Neural-network predictions for known or invented materials

NiGa₂Te₄ (space group P3̄m1) was studied in ML-r2SCAN and r2SCAN+rVV10, where its static dielectric constant equals 13.2.
Within ML-r2SCAN and HSE06, Rb2TlGaF6 (space group Fm-3m) is found to have a static dielectric constant of 11.7.
Within ML-r2SCAN and r2SCAN+rVV10, AgMg₂GaSe₄ (space group I4̄2m) is found to have a static dielectric constant of 7.9.
BiAlO₄ (space group I4₁md) was studied in ML-DFT (r2SCAN), where its static dielectric constant equals 14.6.
Zr₂₆SnO₅₄ (space group R3̄m) was studied in ML-PBE0, where its static dielectric constant equals 26.9.
Within ML-DFT (r2SCAN), YF₃ (space group Pmmn) is found to have a static dielectric constant of 11.8.
BaRa₂V₂O₈ (space group C2/m) was studied in ML-DFT (r2SCAN), where its static dielectric constant equals 13.7.
Within ML-r2SCAN and r2SCAN+rVV10, Li₂CaNiS₃ (space group R3m) is found to have a static dielectric constant of 11.9.
Within ML-DFT (r2SCAN), LiZn2InS4 (space group I4mm) is found to have a static dielectric constant of 8.3.
RuZr₃O₈ (space group I4̄2m) was studied in ML-PBE0, where its static dielectric constant equals 49.4.
Rb2Ba2(CO3)3 (space group P1) was studied in ML-DFT (r2SCAN), where its static dielectric constant equals 8.1.
YZnS₂ (space group P2₁/c) was studied in ML-DFT (r2SCAN), where its static dielectric constant equals 18.7.
Te2SeO7 (space group Pmn21) was studied in ML-r2SCANh, where its static dielectric constant equals 14.0.
Cr₂Ge₂O₇ (space group C2/m) was studied in ML-r2SCAN+U+rVV10 and HSE06, where its static dielectric constant equals 9.0.
Within ML-r2SCANh, MgRh₂O₆ (space group Cmmm) is found to have a static dielectric constant of 25.1.
Within ML-DFT (r2SCAN), Ba₂₄Cr₇MoO₄₈ (space group Cm) is found to have a static dielectric constant of 14.5.